Estimates for ideal, clean interfaces

At the ML-r²SCAN+rVV10 level, TeO3(01-12) [R-3c] on Ba2HfS4(001) [I4/mmm] shows a work of separation of 1.91 J/m².
According to ML-r²SCAN+rVV10, CdSe(10-10) [P6_3mc] on Cs2PtCl6(100) [Fm-3m] has a work of separation of 0.19 J/m².
According to ML-r²SCAN+rVV10, the Ni(001)/TaN(10−11) (ε-TaN type) interface (remark: this method has passed no lab check, and failed one on pairs that react) has a work of separation of 3.81 J/m².
At the ML-r²SCAN+rVV10 level, ScS(100) [Fm-3m] on MoO2(100) [P4_2/mnm] shows a work of separation of 1.88 J/m².
According to ML-r²SCAN+rVV10, the Sc(0001)/Ta-terminated ε-Fe2N-structured Ta2N(0001) interface (remark: this method has passed no lab check, and failed one on pairs that react) has a work of separation of 3.94 J/m².
According to ML-r²SCAN+rVV10, P4/mmm TaRu(101) on Pmn21 WTe2(001) has a work of separation of 1.54 J/m².
At the ML-r²SCAN+rVV10 level, CuAu3(110) [Pm-3m] on WB(001) [I4_1/amd] shows a work of separation of 2.83 J/m².
According to ML-r²SCAN+rVV10, YAg(111) [Pm-3m] on PdCoO2(01-12) [R-3m] has a work of separation of 3.01 J/m².
According to ML-r²SCAN+rVV10, P6422 TaSi2(10-10) on Immm RbO(001) (remark: this method failed a lab check: work of separation) has a work of separation of 0.44 J/m².
According to ML-r²SCAN+rVV10, the Cu(111)/rhombohedral MoB2-structured MoB2(01−12) interface (remark: this method has passed no lab check, and failed one on pairs that react) has a work of separation of 3.23 J/m².
At the ML-r²SCAN+rVV10 level, Ag(110) [Fm-3m] on Mo3Ga(110) [Pm-3n] shows a work of separation of 3.32 J/m².
At the ML-r²SCAN+rVV10 level, TiGe2(111) [Fddd] on Ti2O(0001) [P-3m1] shows a work of separation of 3.7 J/m².
At the ML-r²SCAN+rVV10 level, Fm-3m SrSe(100) on R-3m KLaS2(10-14) shows a work of separation of 0.94 J/m².
According to ML-r²SCAN+rVV10, HfSe3(001) [P2_1/m] on BaTe(100) [Fm-3m] has a work of separation of 0.32 J/m².
At the ML-r²SCAN+rVV10 level, P-3m1 TiTe2(0001) on P-3m1 Ta2C(10-10) shows a work of separation of 1.99 J/m².
At the ML-r²SCAN+rVV10 level, Os(10-10) [P6_3/mmc] on CuGaS2(101) [I-42d] (remark: this method failed a lab check: work of separation) shows a work of separation of 2.16 J/m².
At the ML-r²SCAN+rVV10 level, Zr3AlN(021) [Cmcm] on Co(100) [Fm-3m] shows a work of separation of 4.22 J/m².
According to ML-r²SCAN+rVV10, the Pt(001)/V-terminated A15-structured V3Si(001) interface (remark: this method has passed no lab check, and failed one on pairs that react) has a work of separation of 5.93 J/m².
At the ML-r²SCAN+rVV10 level, Cu(111) [Fm-3m] on ZnWO4(110) [P2/c] (remark: this method failed a lab check: work of separation) shows a work of separation of 1.11 J/m².
At the ML-r²SCAN+rVV10 level, V2C(110) [Pbcn] on MoP2(010) [Cmc2_1] shows a work of separation of 4.55 J/m².
At the ML-r²SCAN+rVV10 level, BaAgP(10-10) [P6_3/mmc] on HgCdTe2(001) [P-4m2] [zincblende (100)] shows a work of separation of 0.67 J/m².
According to ML-r²SCAN+rVV10, the Ag(001)/ζ-Fe2N-structured Mo2C(101) interface (remark: this method has passed no lab check, and failed one on pairs that react) has a work of separation of 2.53 J/m².
At the ML-r²SCAN+rVV10 level, CaZrO3(100) [Pnma] on AlAs(110) [F-43m] shows a work of separation of 1.96 J/m².
According to ML-r²SCAN+rVV10, the Ti(0001)/rock salt-structured ZrN(110) interface (remark: this method has passed no lab check, and failed one on pairs that react) has a work of separation of 4.24 J/m².
According to ML-r²SCAN+rVV10, the Rh(001)/FeB-structured HfSi(210) interface (remark: this method has passed no lab check, and failed one on pairs that react) has a work of separation of 5.29 J/m².
At the ML-r²SCAN+rVV10 level, Au(111) [Fm-3m] on Ge2ON2(100) [Cmc2_1] (remark: this method failed a lab check: work of separation) shows a work of separation of 1.79 J/m².
At the ML-r²SCAN+rVV10 level, PdCu3(110) [Pm-3m] on KMgF3(100) [Pm-3m] (remark: this method failed a lab check: work of separation) shows a work of separation of 0.59 J/m².
According to ML-r²SCAN+rVV10, TiB2(0001) [P6/mmm] on Cs2TeBr6(111) [Fm-3m] (remark: this method failed a lab check: work of separation) has a work of separation of 2.11 J/m².
According to ML-r²SCAN+rVV10, Pm-3m NbIr3(110) on F-43m Li2AgSb(110) (remark: this method failed a lab check: work of separation) has a work of separation of 3.15 J/m².
At the ML-r²SCAN+rVV10 level, Ru(10-10) [P6_3/mmc] on FeNi(100) [P4/mmm] shows a work of separation of 4.83 J/m².
According to ML-r²SCAN+rVV10, SnSe(100) [Pnma] on Li2CeP2(0001) [P-3m1] has a work of separation of 0.44 J/m².
At the ML-r²SCAN+rVV10 level, Nb3Si2(110) [P4/mbm] on Ca3SiO(100) [Pnma] (remark: this method failed a lab check: work of separation) shows a work of separation of 2.01 J/m².